These calculated values have been blurred a little, so none is exact.

Approximate r2SCAN | Cu migration by the vacancy mechanism in Al (Fm-3m, fcc, on Al's site, paired with a vacancy of Al) | Q$_d$ | 0.92 eV
Density functional theory with approximate r2SCAN puts the ΔE$_{seg}$ (bulk Si → interface) for Sb replacing Ge or Si at the interface between Ge and the Si(001) substrate (1.69 x 10^14 cm^-2) at 0.01 eV.
Approximate r²SCAN+rVV10 with HSE06 band edges puts the E$_c$(ZrSe$_2$) - E$_c$(AlF$_3$) for ZrSe$_2$(0001) deposited on AlF$_3$(10-11) at -2.13 eV.
The E$_v$(In$_2$Se$_3$-oct) - E$_v$(HgI$_2$) that approximate r²SCAN+rVV10 with HSE06 band edges assigns to 1L-HgI$_2$/1L-In2Se3-oct (remark: this method failed a lab check: barrier for holes) is about -0.37 eV.
Q: What is the approximate r2SCAN maximum saddle-point energy of jumps in which the solute moves for vacancy-assisted diffusion of substitutional indium on iridium sites in fcc Ir? A: about 0.5 eV.
What does approximate r²SCAN+rVV10 give for the interface separation energy of SrO(100) deposited on hexagonal MoTe$_2$(0001)? about 0.6 J m-2.
Next is Be migration by the interstitial mechanism in CdTe (F-43m, zinc-blende, charge +2), where approximate HSE06 puts the ΔE$_m$ for 3D migration at 0.88 eV.
For the As-doped a-Ti$_{0.62}$(Si,Ge)0.38/Si$_{0.5}$Ge$_{0.5}$ contact stack (sample 2, dopant substituted for Ge at site 6 of the amorphous film, local environment of 6 Ti and 1 Si), approximate r²SCAN (VASP, unrelaxed) gives the E$_{seg}$ relative to the bulk as about -1.55 eV.
Our approximate HSE06 with spin–orbit coupling estimate of the E$_c$(Hg$_{0.25}$Mg$_{0.75}$S$_{0.9375}$Te$_{0.0625}$) - E$_c$(CdS$_{0.8125}$Se$_{0.1875}$) for the CdSe$_{0.1875}$S$_{0.8125}$/Hg$_{0.25}$Mg$_{0.75}$S$_{0.9375}$Te$_{0.0625}$ heterojunction, pseudomorphic on InP(001) is 0.6 eV.
If you need the binding energy ((Mg$_\text{Hf}$–Ta$_\text{Hf}$)$^{6-}$ formed from Mg$_\text{Hf}^{2-}$ + Ta$_\text{Hf}^{4-}$, positive means attraction) for Mg on Hf's site next to Ta on Hf's site in HfO2 (Pca21) (remark: some electrons of Mg_Hf–Ta_Hf(-6) may be the host's own; Mg_Hf–Ta_Hf(-6) may not be converged; some electrons of Ta_Hf(-4) may be the host's own), approximate r2SCAN gives about -1.05 eV.
With approximate r2SCAN, the binding energy ((Sc$_\text{Ga}$–V$_\text{N}$)$^{0}$ formed from Sc$_\text{Ga}^{0}$ + V$_\text{N}^{0}$, positive means attraction) for the complex formed by a scandium-on-gallium substitution and a nitrogen monovacancy in wurtzite GaN (P6$_3$mc) is about 0.5 eV.
